We used a machine-learned model to estimate what the named method would give for every value below; these are not calculations or measurements. Some random noise has been added.

Using surrogate HSE06, we find that the defect-pair binding energy (all species neutral, positive for attraction) for the Si vacancy in the first coordination shell of the Fe-on-Si substitution in 4H-SiC is about 1.12 eV.
We report the surrogate HSE06 complex binding energy (sum of the two neutral formation energies minus that of the neutral pair) for substitutional F on the Te site with substitutional S on the Te site as its nearest neighbour in zinc-blende ZnTe as 0.30 eV.
The value we adopt for the surrogate r2SCAN+rVV10 relaxed work of separation (impurity left on the energetically preferred surface) of a film of Pd(001) on Sr-ended orthorhombic perovskite-type SrSnO3(010) with Mg at a coverage of 1/4 ML at the interface (remark: this method failed a lab check: a work of adhesion's change between two substrates) is 1.66 J/m2.
The predicted pair stabilization energy (energy saved by combining two neutral defects into a neutral complex) for a defect pair in bulk hexagonal BN with a single C atom replacing N next to the S interstitial, using surrogate HSE06, is about 2.90 eV.
For MnP-type PtSi(011) covered first with H at a dose of 1.0e15 cm^-2 and then with Tl(0001) (remark: not checked against measurements), the relaxed film-substrate work of separation expected from surrogate r2SCAN is 0.2 J/m2.
For Al3Sc(111) deposited over 10.2 atoms/nm² of Cl on C40-type TaSi2(0001) (remark: this method has passed no lab check, and failed one on pairs that react), surrogate r2SCAN+rVV10 gives the separation energy per unit area (after relaxation, impurity kept on the side that minimizes the energy) as about 1.10 J/m².
The surrogate r2SCAN functional places the relaxed separation energy per unit area for the Ni(111)/Hf-ended SrHfO3(010) (orthorhombic perovskite structure) interface after the addition of 6.0 atoms of Si per square nanometre (remark: not checked against measurements) at 0.94 J/m2.
Evaluating the binding energy of the added interstitial for an interstitial Zr atom added to the SV cluster in germanium (remark: all defects neutral) with surrogate HSE06 gives 3.4 eV.
